A fitted model's guesses for real and hypothetical materials:

With ML-r2SCAN, we obtain for the cubic CoSb(110) surface (space group F$\bar{4}$3m) (from the bulk band edges) an ionization potential of 4.96 eV. With ML-r²SCAN+rVV10, we obtain for the (010) Bi1 K1 O7 P2 surface (space group P21/c) (from the bulk band edges) an ionization potential of 7.14 eV. With ML-HSE06, we obtain for the orthorhombic FeAsP(101) surface (space group P2$_{1}$2$_{1}$2$_{1}$) (from the bulk band edges) an ionization potential of 5.42 eV. With ML-r2SCAN, we obtain for the palmierite-type K$_{2}$PbMo$_{2}$O$_{8}$(0001) surface (from the bulk band edges) an ionization potential of 5.27 eV. Calculations on the (10-2) surface of SmTa3O9 (space group P21/m) (from the bulk band edges) with ML-r2SCAN (remark: 4f levels left out) yield an ionization potential of 7.68 eV. With ML-r2SCAN, we obtain for the trigonal Sc$_{2}$In$_{4}$O$_{9}$(01$\bar{1}$3) surface (space group P$\bar{3}$c1) (from the bulk band edges) an ionization potential of 6.66 eV. With ML-r2SCAN, we obtain for the chalcopyrite MgGeP$_{2}$(001) surface (from the bulk band edges) an ionization potential of 5.66 eV. Calculations on the (001) surface of CaPtO3 (space group P21/c) (from the bulk band edges) with ML-r2SCAN yield an ionization potential of 5.01 eV. With ML-HSE06, we obtain for the rhombohedral BeTiO$_{3}$(14$\bar{5}$0) surface (space group R$\bar{3}$) (from the bulk band edges) an ionization potential of 8.42 eV. With ML-r2SCAN, we obtain for the triclinic GaVO$_{4}$(01$\bar{1}$) surface (space group P$\bar{1}$) (from the bulk band edges) an ionization potential of 8.00 eV. Calculations on the monoclinic LiGaO$_{2}$(112) surface (space group Cm) (from the bulk band edges) with ML-HSE06 yield an ionization potential of 7.69 eV. With ML-r²SCAN+rVV10, we obtain for the monoclinic Ba$_{7}$Ge$_{4}$Te$_{5}$(111) surface (space group Pm) (from the bulk band edges) an ionization potential of 3.67 eV. Calculations on the tetragonal In$_{3}$AlSb$_{4}$(001) surface (space group I$\bar{4}$2m) (from the bulk band edges) with ML-r2SCAN yield an ionization potential of 4.56 eV. Calculations on the monoclinic Bi$_{2}$AsSe$_{2}$(20$\bar{3}$) surface (space group C2/m) (from the bulk band edges) with ML-HSE06 yield an ionization potential of 4.91 eV. With ML-HSE06, we obtain for the (102) surface of BaNiInO4 (space group Pnma) (from the bulk band edges) an ionization potential of 5.60 eV. With ML-r²SCAN+rVV10, we obtain for the orthorhombic K$_{5}$InSe$_{4}$(111) surface (space group Pbca) (from the bulk band edges) an ionization potential of 3.60 eV. With ML-HSE06, we obtain for the orthorhombic WOF$_{3}$(001) surface (space group P2$_{1}$2$_{1}$2$_{1}$) (from the bulk band edges) an ionization potential of 7.66 eV. Calculations on the rhombohedral CdGaPS(11$\bar{2}$0) surface (space group R3m) (from the bulk band edges) with ML-r²SCAN+rVV10 yield an ionization potential of 5.76 eV. With ML-r2SCAN, we obtain for the tetragonal SrNi$_{2}$O$_{4}$(110) surface (space group I4$_{1}$/a) (from the bulk band edges) an ionization potential of 4.34 eV. Calculations on the trigonal HgZn$_{4}$S$_{5}$(11$\bar{2}$0) surface (space group P3m1) (from the bulk band edges) with ML-HSE06 yield an ionization potential of 6.15 eV. With ML-HSE06, we obtain for the orthorhombic Ca$_{2}$CoSbO$_{6}$(010) surface (space group Fdd2) (from the bulk band edges) an ionization potential of 7.26 eV. Calculations on the triclinic NiSb$_{2}$F$_{12}$(001) surface (space group P$\bar{1}$) (from the bulk band edges) with ML-r²SCAN+rVV10 yield an ionization potential of 10.65 eV. Calculations on the (0001) surface of Cs4P2O7 (space group P-3m1) (from the bulk band edges) with ML-HSE06 yield an ionization potential of 4.93 eV. Calculations on the trigonal YSiBO$_{5}$(11$\bar{2}$0) surface (space group P3$_{1}$) (from the bulk band edges) with ML-r2SCAN yield an ionization potential of 7.61 eV. With ML-HSE06, we obtain for the monoclinic Sr$_{3}$InN$_{3}$(001) surface (space group P2/m) (from the bulk band edges) an ionization potential of 2.97 eV. With ML-HSE06, we obtain for the rhombohedral Rb$_{2}$PbCr$_{2}$O$_{8}$(0001) surface (space group R$\bar{3}$m) (from the bulk band edges) an ionization potential of 5.29 eV. Calculations on the monoclinic Er$_{2}$OS$_{2}$(001) surface (space group P2$_{1}$/c) (from the bulk band edges) with ML-r2SCAN (remark: 4f levels left out) yield an ionization potential of 6.48 eV. Calculations on the (100) surface of CdMgO2 (space group Pna21) (from the bulk band edges) with ML-r2SCAN yield an ionization potential of 6.04 eV. With ML-HSE06, we obtain for the orthorhombic TiO$_{2}$(001) surface (space group Pbca) (from the bulk band edges) an ionization potential of 8.50 eV. With ML-r2SCAN, we obtain for the monoclinic SnTa$_{2}$O$_{6}$(11$\bar{1}$) surface (space group C2/c) (from the bulk band edges) an ionization potential of 6.15 eV. With ML-r2SCAN, we obtain for the orthorhombic Zn$_{2}$WO$_{5}$(001) surface (space group P2$_{1}$2$_{1}$2) (from the bulk band edges) an ionization potential of 7.71 eV. With ML-r²SCAN+U+rVV10, we obtain for the (100) surface of MgNbMoO6 (space group P42nm) (from the bulk band edges) an ionization potential of 7.18 eV.